Estimated by a model fitted to DFT

Within estimated r²SCAN+rVV10, the Pm-3m YPd3(110)/I4/mcm W5Si3(100) interface is found to have a work of separation of 3.27 J/m².